These calculated values have been blurred a little, so none is exact.

With approximate r²SCAN, the binding energy (positive if they attract) (Al_Hf(+1) + Y_Hf(+1) → Al_Hf–Y_Hf(+2)) for the Al-Y pair (Al_Hf–Y_Hf) in hafnium(IV) oxide (Pca2₁) (remark: the host may rearrange around Al_Hf–Y_Hf(+2); the host may rearrange around Al_Hf(+1); the host may rearrange around Y_Hf(+1)) is 1.16 eV.
The approximate r²SCAN+rVV10 with HSE06 band edges result for the hole barrier of the nickel (100)–1L WSSe (Se side down) interface (remark: this method failed a lab check: a barrier's change between two contacts, against spectra) is 1.33 eV.
Property: migration barrier (in all three dimensions); system: vacancy-mediated Y diffusion on the In sublattice in diindium trioxide (Ia3̄, bixbyite, 3- charge state); approximate HSE06 value: 2.35 eV.
The shift of the electron barrier obtained with approximate r²SCAN (VASP, relaxed) for the boron dopant occupying germanium site 5, next to 4 Ti and 2 Ge atoms, in layer 1 of the interface between Si₀.₅Ge₀.₅ and amorphous Ti₀.₅₀(Si,Ge)0.50 (wide sample 9) is 0.13 eV.
Estimated partition energy (inside Si0.75Ge0.25 less inside Si) for Sb in place of Ge or Si at the interface of Si0.75Ge0.25 on Si(110) (1.19×10¹⁴ per cm²) (remark: the alloy is an ordered stand-in) (approximate r²SCAN): about 0.05 eV.
For the electron barrier for HfOs on top of 4H-SiC (0001̄) (remark: this method failed its lab check), the approximate r²SCAN with HSE06 band edges value is 1.87 eV.
Result for the C-vacancy pair (C_Al–Va_Al) in alpha-aluminum(III) oxide (remark: v_Al can rearrange into a lower defect), approximate HSE06 level, binding energy (positive if they attract) (between neutral defects): 5.64 eV.
In approximate r²SCAN, the free energy of segregation to grain boundaries associated with Co alloyed with Li (T = 450 K) is -0.35 eV.
The approximate r²SCAN+rVV10 value of the work of separation for orthorhombic barium titanate (010) covered by monoclinic barium dititanate (101̄) is about 1.83 J/m².
In the case of migration of the Cr interstitial in beryllium monoxide (P6₃mc, wurtzite, neutral charge state, unpaired electrons: 4), the migration barrier (in all three dimensions) from approximate HSE06 is 1.6 eV.
With the approximate r²SCAN+rVV10 with HSE06 band edges functional, the hole barrier from the lower sheet into the upper for monolayer indium oxybromide stacked on monolayer tin diselenide (remark: this method failed a lab check: barrier for holes) works out to 1.2 eV.
For Ge on (111) Si with Ga substitution for either Ge or Si at the interface (1.95 × 10¹⁴ atoms per square centimeter), the segregation energy (from the interior of Si) at the approximate r²SCAN level of theory is -0.50 eV.
